MgNiV2O7 (C2) was studied in ML-r2SCAN+U, where its predicted band-gap deformation potential dE_g/d ln V equals 1.69 eV.
YF3 (P63/mmc) was studied in ML-r²SCAN, where its predicted band-gap deformation potential dE_g/d ln V equals -4.96 eV.
Within ML-r2SCAN+U, LiCo(SO4)F (P-1) is found to have a predicted band-gap deformation potential dE_g/d ln V of 0.63 eV.
Na6MoF12 (R-3) was studied in ML-r²SCAN, where its predicted band-gap deformation potential dE_g/d ln V equals 0.01 eV.
Within ML-r2SCAN+rVV10, Cs2ZnI4 (Pnma) is found to have a predicted band-gap deformation potential dE_g/d ln V of 0.82 eV.
RbNOF2 (I-4) was studied in ML-r²SCAN, where its predicted band-gap deformation potential dE_g/d ln V equals 0.72 eV.
Within ML-r2SCAN+U, Al2FeBPb4O10 (C2/c) is found to have a predicted band-gap deformation potential dE_g/d ln V of 1.55 eV.
Within ML-r²SCAN, RbYNb2O7 (Imma) is found to have a predicted band-gap deformation potential dE_g/d ln V of -1.66 eV.
Ni(BF4)F (P3m1) was studied in ML-r2SCAN+U, where its predicted band-gap deformation potential dE_g/d ln V equals -0.91 eV.
TlTiO4 (P21/c) was studied in ML-r2SCAN+U, where its predicted band-gap deformation potential dE_g/d ln V equals -2.39 eV.
Within ML-r2SCAN+rVV10, C6H8ZnO3 (C2/m) is found to have a predicted band-gap deformation potential dE_g/d ln V of 1.24 eV.
Within ML-r2SCAN+rVV10, Tl14H6BiClN2O4 (P-1) is found to have a predicted band-gap deformation potential dE_g/d ln V of 2.45 eV.
MgH23C17BrO9 (Cm) was studied in ML-r2SCAN+rVV10, where its predicted band-gap deformation potential dE_g/d ln V equals 0.89 eV.
CeB4O6(OH)2Br (Cc) was studied in ML-r2SCAN+U, where its predicted band-gap deformation potential dE_g/d ln V equals -0.20 eV.
CdFe(AsO4)(OH) (Pnma) was studied in ML-r2SCAN+U, where its predicted band-gap deformation potential dE_g/d ln V equals 0.77 eV.
Within ML-r2SCAN+U, HfV2O5 (Cmc21) is found to have a predicted band-gap deformation potential dE_g/d ln V of 1.55 eV.
Within ML-r²SCAN, Ag4GeO4 (P42/n) is found to have a predicted band-gap deformation potential dE_g/d ln V of 1.16 eV.
Within ML-r²SCAN, Pr2Tm6Mg2ZrS16 (Pnn2) (remark: 4f levels left out) is found to have a predicted band-gap deformation potential dE_g/d ln V of 2.33 eV.
Within ML-r²SCAN, Ag2RuCO2F6 (P-1) is found to have a predicted band-gap deformation potential dE_g/d ln V of 0.37 eV.
Within ML-r2SCAN+rVV10, Sr2CoTe2F2 (P-4m2) is found to have a predicted band-gap deformation potential dE_g/d ln V of 1.00 eV.
Within ML-r2SCAN+U, EuNi4O8 (R-3m) is found to have a predicted band-gap deformation potential dE_g/d ln V of 1.35 eV.
Nd2Gd4C3Cl4F2 (P-3m1) was studied in ML-r²SCAN (remark: 4f levels left out), where its predicted band-gap deformation potential dE_g/d ln V equals 1.22 eV.
Within ML-r²SCAN, YInN2 (R-3m) is found to have a predicted band-gap deformation potential dE_g/d ln V of -7.00 eV.
Within ML-r²SCAN, SrZnPdF6 (P312) is found to have a predicted band-gap deformation potential dE_g/d ln V of 0.10 eV.
Within ML-r2SCAN+rVV10, Ca3MgS4 (P4/mmm) is found to have a predicted band-gap deformation potential dE_g/d ln V of 2.52 eV.
Within ML-r2SCAN+rVV10, KAs (P212121) is found to have a predicted band-gap deformation potential dE_g/d ln V of -1.41 eV.
HfSnTe3Se (Cmc21) was studied in ML-r2SCAN+rVV10, where its predicted band-gap deformation potential dE_g/d ln V equals 2.52 eV.
Within ML-r²SCAN, NbRe5Te8 (P1) is found to have a predicted band-gap deformation potential dE_g/d ln V of 1.19 eV.
Within ML-r²SCAN, SrHClF2 (P21/m) is found to have a predicted band-gap deformation potential dE_g/d ln V of -3.85 eV.
K6Bi2O (C2/c) was studied in ML-r2SCAN+rVV10, where its predicted band-gap deformation potential dE_g/d ln V equals -2.52 eV.
Within ML-r2SCAN+rVV10, Sr3TaF11 (P21/c) is found to have a predicted band-gap deformation potential dE_g/d ln V of -0.22 eV.
KLiI2O4F4 (P3m1) was studied in ML-r²SCAN, where its predicted band-gap deformation potential dE_g/d ln V equals 1.74 eV.